{"compound": "Au4SrGe3", "space_group": "P4/mmm", "system": "paired Ge-on-Sr and Sr-on-Ge antisites, charge: 0", "method": "ML-r2SCAN meta-GGA", "energy to exchange two nearby atoms [eV]": 2.1}
{"compound": "NiBaSi", "space_group": "P4/nmm", "system": "paired Ni-on-Si and Si-on-Ni antisites, charge: 0", "method": "ML-r2SCAN meta-GGA", "energy to exchange two nearby atoms [eV]": 2.7}